Output of a DFT surrogate for possibly hypothetical materials (not simulated directly):

When Ca4SO7 (space group P63mc) is calculated with ML-HSE06, the predicted band gap is 4.05 eV.